None of the values below was calculated or measured; each is a machine-learned estimate of what the named method would yield. Some random noise has been added.

With surrogate DFT (r2SCAN), the relaxed adhesion energy (work per area to split the interface, minimized over which surface keeps the impurity) for an interface holding a sheet density of 4.8e14 boron atoms per cm² between Os (0001) and Ni$_2$Si (210) (remark: not checked against measurements) is 3.49 J/m².
System: Sb (0001) on Si-terminated CoSi (111) with sulfur at a dose of 6.8e14 cm^-2 trapped beneath the film (remark: this method has passed no lab check, and failed one on pairs that react); functional: surrogate r²SCAN+rVV10; relaxed separation work: 0.4 J/m².
According to surrogate DFT (r2SCAN), the interfacial work of separation (both surfaces relaxed, impurity retained by the one that binds it more strongly) for AgMg (110) deposited over 1/4 ML of chromium on baddeleyite-type ZrO$_2$ (111) (remark: not checked against measurements) equals 0.72 J/m².
At the surrogate r²SCAN+rVV10 level, the work of adhesion (energy per area to part the interface into relaxed surfaces, leaving the impurity where the energy is lower) for Bi (0001) on NiSi (210) with 5.7 boron atoms per square nanometre trapped beneath the film (remark: this method has passed no lab check, and failed one on pairs that react) is 1.1 J/m².
Estimated impurity-modified work of separation for the Ag (001)-on-VC (001) interface carrying a sheet density of 1.4e15 aluminum atoms per cm² (remark: this method has passed no lab check, and failed one on pairs that react) (surrogate r²SCAN+rVV10): 2.31 J/m².
